Output of a DFT surrogate for real and hypothetical materials (not first-principles results).

Calculations on Hf8C3As2N3 in P-3m1 with ML-DFT-r2SCAN yield a ρ_0λ product of 24.0 ×10⁻¹⁶ Ω m².
With ML-DFT-r2SCAN, we obtain for Pd10LaIn in Pmmm a ρ_0λ product of 12.7 ×10⁻¹⁶ Ω m².
Calculations on CoPtMgCa in Amm2 with ML-DFT-r2SCAN yield a ρ_0λ product of 26.3 ×10⁻¹⁶ Ω m².
With ML-DFT-r2SCAN, we obtain for La9Mg4Si9Ag2Au3 in Cmmm a ρ_0λ product of 48.0 ×10⁻¹⁶ Ω m².
With ML-DFT-r2SCAN, we obtain for Rh4SnIn6AlMg4 in I4mm a ρ_0λ product of 17.6 ×10⁻¹⁶ Ω m².
With ML-DFT-r2SCAN, we obtain for Ag2Mg5Sc in Immm a ρ_0λ product of 13.7 ×10⁻¹⁶ Ω m².
Calculations on Sr6Al6Zn3Ag32 in Pba2 with ML-DFT-r2SCAN yield a ρ_0λ product of 20.4 ×10⁻¹⁶ Ω m².
With ML-DFT-r2SCAN, we obtain for Pt2Ir2Cu2VMg in F-43m a ρ_0λ product of 15.9 ×10⁻¹⁶ Ω m².
With ML-DFT-r2SCAN, we obtain for Al5MgCu6 in P-6 a ρ_0λ product of 13.6 ×10⁻¹⁶ Ω m².
With ML-r2SCAN+rVV10, we obtain for ZrUCsTe5 in Pmma a ρ_0λ product of 52.0 ×10⁻¹⁶ Ω m².
With ML-DFT-r2SCAN, we obtain for Al2InGa4 in P3m1 a ρ_0λ product of 8.4 ×10⁻¹⁶ Ω m².
With ML-DFT-r2SCAN, we obtain for Pd3RuY2 in R-3m a ρ_0λ product of 16.0 ×10⁻¹⁶ Ω m².
Calculations on VNiTe4 in Pmm2 with ML-r2SCAN+rVV10 yield a ρ_0λ product of 34.7 ×10⁻¹⁶ Ω m².
With ML-DFT-r2SCAN, we obtain for AgIrMg2 in Cmcm a ρ_0λ product of 15.3 ×10⁻¹⁶ Ω m².
With ML-DFT-r2SCAN, we obtain for GaCoYSc in Amm2 a ρ_0λ product of 22.0 ×10⁻¹⁶ Ω m².
With ML-DFT-r2SCAN, we obtain for Sr4NiGa3 in Pmm2 a ρ_0λ product of 25.5 ×10⁻¹⁶ Ω m².